Calculated results with some random noise added

Calculations on a substitutional Sn impurity at the Hf site next to a substitutional Sn impurity at the Hf site in monoclinic hafnium oxide (space group No. 14) with approximate hybrid DFT (HSE06) yield a pair binding energy for Sn_Hf⁻² + Sn_Hf⁰ ⇌ (Sn_Hf–Sn_Hf)⁻² (energy cost of separating the pair) of 0.22 eV. With approximate hybrid DFT (HSE06), we obtain for a substitutional Mg impurity at the Zr site next to a substitutional Si impurity at the Zr site in baddeleyite (zirconia) (remark: the host may rearrange around Mg_Zr–Si_Zr(0)) a pair binding energy for neutral pair from neutral constituents (energy cost of separating the pair) of 1.18 eV. Calculations on N on C's site next to a vacancy of C in 3C-SiC (space group F-43m) with approximate hybrid DFT (HSE06) yield a pair binding energy for neutral pair from neutral constituents (energy cost of separating the pair) of 0.81 eV. With approximate hybrid DFT (HSE06), we obtain for a substitutional La impurity at the Zr site next to a substitutional W impurity at the Hf site in monoclinic ordered Hf₀.₅Zr₀.₅O₂ (space group No. 7) (compositionally ordered alloy) (remark: some electrons of La_Zr–W_Hf(-4) may be the host's own; some electrons of W_Hf(-3) may be the host's own) a pair binding energy for La_Zr⁻¹ + W_Hf⁻³ ⇌ (La_Zr–W_Hf)⁻⁴ (energy cost of separating the pair) of 0.09 eV. Calculations on a Ga-on-As antisite next to a substitutional O impurity at the As site in zinc-blende gallium arsenide with approximate hybrid DFT (HSE06) yield a pair binding energy for neutral pair from neutral constituents (energy cost of separating the pair) of 1.48 eV. With approximate hybrid DFT (HSE06), we obtain for a substitutional As atom next to an interstitial H atom in diamond-cubic germanium a pair binding energy for EF at midgap (energy cost of separating the pair) of 0.73 eV. Calculations on a substitutional Mg impurity at the Ga site next to a substitutional Sn impurity at the Ga site in wurtzite gallium nitride (space group No. 186) with approximate hybrid DFT (HSE06) yield a pair binding energy for neutral pair from neutral constituents (energy cost of separating the pair) of 3.38 eV. Calculations on a substitutional C impurity at the Al site next to a substitutional Hf impurity at the Al site in α-alumina with approximate hybrid DFT (HSE06) yield a pair binding energy for C_Al⁺¹ + Hf_Al⁺¹ ⇌ (C_Al–Hf_Al)⁺² (energy cost of separating the pair) of 0.73 eV.